# Output of a DFT surrogate (not calculations)

Ga2GeO5 (space group Imm2) was studied in ML-r2SCAN, where its r2SCAN electronic dielectric constant equals 3.46.

SrCl2(111) on top of InNbO4(010) was studied in ML-r²SCAN+rVV10 with HSE06 band edges, where its hole barrier from the film into the substrate equals -0.04 eV.